Surrogate-model predictions for materials that may not exist.

With ML-DFT-r2SCAN, we obtain for C22H40N2O4 (space group P-1) an effective mass of holes of 14 mₑ.

Calculations on a film of AcH$_2$ (111) [Fm$\bar{3}$m] on Zn$_2$SnO$_4$ (001) [Imma] [spinel (100)] with ML-r2SCAN+rVV10 (remark: this method failed a lab check) yield a work of separation (WoS) of 2.4 J m⁻².

Calculations on Al0.5Ga0.5As0.125Sb0.875/In0.6875Ga0.3125P on GaAs(001) with ML-HSE06+SOC (remark: this method failed a lab check) yield a conduction band offset E$_c$(In$_{0.6875}$Ga$_{0.3125}$P) − E$_c$(Al$_{0.5}$Ga$_{0.5}$As$_{0.125}$Sb$_{0.875}$) of -0.1 eV.

With ML-DFT-r2SCAN, we obtain for a (110)-oriented surface of Mo$_3$In$_4$ intermetallic (space group Cmcm, No. 63) a workfunction of 4.2 eV.

Calculations on SrMnGe2O6 (space group C2/c) with ML-DFT-HSE06 yield an electronic part of the relative permittivity (ε$_{el}$) of 3.3.

With ML-r2SCAN on a learned potential's paths, we obtain for V$_{\mathrm{As}}$ migration in As$_4$Os$_5$S$_6$ (space group P2$_1$/c, No. 14) (ion charge: 1, path: the easiest) a migration energy barrier of 2.2 eV.

With ML-DFT-r2SCAN, we obtain for Ba3AmTa2O9 (space group P-3m1) a modulus of rigidity (G) of 76 GPa.

Calculations on amorphous Si$_{0.56}$Al$_{0.44}$O$_{0.695}$N$_{0.723}$ with ML-r2SCAN+rVV10 (remark: a learned potential made the glass) yield a density (d) of 3.0 g/cm^3.

Calculations on Mg$_4$O$_{18}$Si$_7$ (space group Cccm, No. 66) with ML-r2SCANh yield a formation energy from the elements of -3.1 eV/atom.

Calculations on Im-3m Na(110) on Fm-3m SrSe(100), fit 2 with ML-r2SCAN+rVV10 with HSE06 band edges (remark: this method failed a lab check) yield an n-type Schottky barrier of 0.3 eV.

Calculations on a (10$\bar{1}$1)-oriented surface of B$_4$C$_2$MoN$_2$Ti$_5$ (space group R$\bar{3}$m, No. 166) with ML-DFT-PBEsol yield a workfunction of 4.1 eV.

Calculations on Hf$_2$N$_7$O$_2$Sc$_8$Ta$_2$ (space group R$\bar{3}$m, No. 166) with ML-DFT-r2SCAN yield a modulus of rigidity (G) of 127 GPa.

Calculations on a neutral oxygen vacancy in lanthanum manganese oxide (La$_3$MnO$_6$) (space group P2/m, No. 10) (O-rich conditions) with ML-DFT-r2SCAN yield a ΔE$_f$ of 3.8 eV.

With ML-r2SCAN+rVV10, we obtain for amorphous Ge54Ba33Mg13 oxide (remark: a learned potential made the glass) a formation energy E$_f$ of -2.4 eV/atom.

Calculations on amorphous As$_{25}$Ga$_7$Ge$_{11}$Te$_{20}$S$_{37}$ with ML-DFT-HSE06 (remark: a learned potential made the glass) yield an estimated band gap E$_g$ excluding band-tail states of 1.9 eV.

With ML-r2SCAN+rVV10, we obtain for a film of Mg$_2$SiO$_4$ (100) [Pnma] on CaWO$_4$ (001) [I4$_1$/a] (remark: this method failed a lab check) a work of separation (WoS) of 1.1 J m⁻².